Formula, Space group, Method, Interband part of Im ε(ω) at a photon energy of 0.75 eV
orthorhombic Ga3NiY, Pnma, ML-DFT-r2SCAN, 42
tetragonal YbY2, I4/mmm, ML-DFT-r2SCAN, 41
cubic Rh2Na2S7, Fd-3m, ML-DFT-r2SCAN, 14
TaIrGe, Pnma, ML-DFT-r2SCAN, 29
BaCd2GeO, P4/mmm, ML-r2SCAN+rVV10, 7
Cu3PO4, P-43m, ML-DFT-r2SCAN, 1.0
BaPtZn2Ge, I4mm, ML-DFT-r2SCAN, 21
monoclinic RhSi2Zn5, P21, ML-DFT-r2SCAN, 35
orthorhombic Cu2AgSrSi, Imm2, ML-DFT-r2SCAN, 23
orthorhombic Pt3Pd2Ni, Cmmm, ML-DFT-r2SCAN, 79
tetragonal SnAuRu2Se4, I-42m, ML-DFT-r2SCAN, 13
trigonal Ti4La6SbTe5P3Se2, P3m1, ML-r2SCAN+rVV10, 20